Please note that all values here are machine-learned estimates of the indicated method's results, not actual calculations or measurements. Some random noise has been added.

Result for a single Cr interstitial in the interfacial region of Be5Au (relaxed from COD 1510596)/Si(001) (remark: an idealized interface), ML-predicted r2SCAN level, interface segregation energy: -0.9 eV.
For a system consisting of Cl at an interstitial site at the plane of contact between ZrW2 and Si(001) (remark: an idealized interface), the ML-predicted r2SCAN bulk-to-interface segregation energy is -3.79 eV.
ML-predicted r2SCAN | the Be_Si substitutional defect in the interfacial region of Ca (fcc)/Si(001) (remark: an idealized interface) | minimum segregation energy (interface minus semiconductor interior, at the most favourable site) | -1.65 eV
The predicted segregation energy (best interface site versus semiconductor bulk, negative values favour pile-up) for FeGe on Ge(001) with an extra O atom between lattice sites at the interface (remark: an idealized interface), using ML-predicted r2SCAN, is -0.92 eV.
Turning to an interstitial Mn atom at the interface between V4As3 and Si(111) (remark: an idealized interface), the ML-predicted r2SCAN best-site segregation energy (interface minus semiconductor interior) amounts to -2.2 eV.
The ML-predicted r2SCAN number for the segregation energy (negative when the best interface site is more stable than a site inside the semiconductor) of C at a site normally held by Si at an interface site in the Lu/Si(001) stack (remark: an idealized interface) is about -1.19 eV.
The value we adopt for the ML-predicted r2SCAN interfacial dopant segregation energy of substitutional In at the plane of contact between LaSi2 and Ge(001) (remark: an idealized interface) is -0.98 eV.
Checked the ML-predicted r2SCAN segregation energy (final minus initial energy as the dopant leaves the semiconductor interior for the best interface site) for one Sb atom in place of a host Si atom at the interface of Si(110) with an overlayer of Ca (remark: an idealized interface) and got -1.8 eV.
The ML-predicted r2SCAN result for the bulk-to-interface transfer energy (dopant energy at the best interface site minus that in the semiconductor) of a single Mn interstitial at the interface of Zr2Si on SiGe(001) (remark: an idealized interface) is -1.8 eV.
In the ML-predicted r2SCAN description of the N_Si substitutional defect sitting between the amorphous Dy0.9Si0.1O1.55 film and the SiGe(001) surface (remark: an idealized interface; a learned potential made the glass), the interface segregation energy is -1.3 eV.
For reference, the ML-predicted r2SCAN segregation energy (energy change on moving the dopant from inside the semiconductor to its most stable interface site) for the B_i defect at the junction of NiGa and Si(111) (remark: an idealized interface) is -3.4 eV.
ML-predicted r2SCAN puts the segregation energy per atom (most stable interface position minus a position inside the semiconductor) for Te at a site normally held by Si at the Si(111) face beneath a layer of K (bcc) (remark: an idealized interface) at -3.0 eV.
The segregation energy (final minus initial energy as the dopant leaves the semiconductor interior for the best interface site) obtained with ML-predicted r2SCAN for an interface between SrGe (relaxed from COD 2311053) and Si(110) containing the Te-on-Si substitution (remark: an idealized interface) is -2.9 eV.
